Surrogate-model predictions

monoclinic hafnia, Fe substitutional on Hf next to a Zr substitutional on Hf
functional: ML-estimated HSE
association energy for neutral defects (positive if bound): 0.03 eV

bixbyite indium(III) oxide, Cr in an interstitial position next to an O self-interstitial
functional: surrogate HSE
association energy for Cr_i• + O_i× → (Cr_i–O_i)• (positive if bound): 1.81 eV

ordered Hf0.5Zr0.5O2 (Pc), Ta substitutional on Zr next to an Y substitutional on Zr, long-range-ordered alloy
functional: ML-predicted HSE
association energy for Ta_Zr′ + Y_Zr′ → (Ta_Zr–Y_Zr)′′ (positive if bound): -0.11 eV

4H-silicon carbide, Al substitutional on C next to a F substitutional on C
functional: ML-HSE
association energy for Al_C′ + F_C× → (Al_C–F_C)′ (positive if bound): 1.54 eV

ceria (CeO2) (Fm-3m), Mg on Ce's site next to Nb on Ce's site
functional: surrogate HSE
association energy for Mg_Ce′′ + Nb_Ce• → (Mg_Ce–Nb_Ce)′ (positive if bound): 0.62 eV

α-quartz SiO2 (P3221), Li on Si's site next to Sn on Si's site
functional: surrogate HSE
association energy for Li_Si× + Sn_Si× → (Li_Si–Sn_Si)× (positive if bound): 1.13 eV

monoclinic zirconium dioxide (P2_1/c), Fe substitutional on Zr next to an Y substitutional on Zr
functional: ML-estimated HSE
association energy for Fe_Zr′ + Y_Zr′ → (Fe_Zr–Y_Zr)′′ (positive if bound): -0.08 eV

2H-tungsten diselenide, Ge substitutional on W next to a P substitutional on Se
functional: estimated HSE
association energy for EF at midgap (positive if bound): -0.23 eV

cubic scandia, Mn substitutional on Sc next to a Sc self-interstitial
functional: ML-predicted HSE
association energy for Mn_Sc′′ + Sc_i• → (Mn_Sc–Sc_i)′ (positive if bound): 2.04 eV

diamond-cubic germanium (Fd-3m), substitutional As next to substitutional Pt
functional: ML-estimated HSE
association energy for neutral defects (positive if bound): 0.92 eV

MgO (Fm-3m), B on Mg's site next to Cu on Mg's site
functional: surrogate HSE
association energy for B_Mg• + Cu_Mg• → (B_Mg–Cu_Mg)•• (positive if bound): 0.34 eV

wurtzite GaN (P63mc), Ca on Ga's site next to Y on Ga's site
functional: surrogate HSE
association energy for EF at the CBM (positive if bound): -0.07 eV

zinc-blende GaAs (F-43m), N on As's site next to W on Ga's site
functional: ML-HSE
association energy for EF at the CBM (positive if bound): 0.64 eV

zinc-blende cadmium telluride, F substitutional on Te next to F in an interstitial position
functional: ML-HSE
association energy for neutral defects (positive if bound): 2.3 eV

diamond cubic silicon, substitutional B next to vanadium in an interstitial position
functional: estimated HSE
association energy for B_Si′ + vanadium_i• → (B_Si–vanadium_i)× (positive if bound): 0.56 eV

alpha-aluminum oxide (R-3c), Ni substitutional on Al next to Cu in an interstitial position
functional: ML-HSE
association energy for Ni_Al′′ + Cu_i′ → (Ni_Al–Cu_i)′′′ (positive if bound): 1.29 eV

rutile germania, As substitutional on O next to a Li substitutional on Ge
functional: ML-estimated HSE
association energy for As_O••••• + Li_Ge′ → (As_O–Li_Ge)•••• (positive if bound): 6.97 eV

A-lanthana, C substitutional on La next to N in an interstitial position
functional: ML-HSE
association energy for neutral defects (positive if bound): 3.65 eV

zinc-blende gallium phosphide (F-43m), B substitutional on Ga next to Na in an interstitial position
functional: ML-HSE
association energy for EF at the VBM (positive if bound): -0.02 eV

2H-aluminum nitride, Lu substitutional on Al next to a Zn substitutional on Al
functional: estimated HSE
association energy for Lu_Al× + Zn_Al• → (Lu_Al–Zn_Al)• (positive if bound): 0.17 eV

cubic boron nitride, Ni substitutional on B next to Mn in an interstitial position
functional: ML-predicted HSE
association energy for Ni_B′′ + Mn_i× → (Ni_B–Mn_i)′′ (positive if bound): 2.7 eV

zircon-type hafnium silicate, Cd substitutional on Hf next to a Ti substitutional on Hf
functional: ML-estimated HSE
association energy for neutral defects (positive if bound): 0.23 eV

zinc-blende SiGe (F-43m), interstitial H next to interstitial N, an ordered alloy
functional: ML-predicted HSE
association energy for EF at the VBM (positive if bound): 1.25 eV

β-Si3N4 (P63/m), P on Si's site next to interstitial Na
functional: surrogate HSE
association energy for P_Si′′′ + Na_i′ → (P_Si–Na_i)′′′′ (positive if bound): 1.11 eV

monoclinic gallium(III) oxide, N substitutional on O next to Cu in an interstitial position
functional: ML-estimated HSE
association energy for N_O× + Cu_i•• → (N_O–Cu_i)•• (positive if bound): 0.29 eV

ZB indium phosphide, La substitutional on In next to antisite P on the In sublattice
functional: ML-estimated HSE
association energy for neutral defects (positive if bound): 0.37 eV

2H-tungsten disulfide, Se substitutional on S next to an Y substitutional on W
functional: estimated HSE
association energy for Se_S× + Y_W′′ → (Se_S–Y_W)′′ (positive if bound): -0.03 eV

disilicon dinitride oxide (Cmc2_1), Al substitutional on Si next to an As substitutional on N
functional: surrogate HSE
association energy for Al_Si′ + As_N× → (Al_Si–As_N)′ (positive if bound): -0.08 eV

cubic calcium fluoride, Ga substitutional on Ca next to Li in an interstitial position
functional: ML-HSE
association energy for Ga_Ca′ + Li_i• → (Ga_Ca–Li_i)× (positive if bound): 1.14 eV

zinc-blende ZnSe (F-43m), Br substitutional on Se next to a Nb substitutional on Zn
functional: ML-HSE
association energy for Br_Se• + Nb_Zn′ → (Br_Se–Nb_Zn)× (positive if bound): 0.73 eV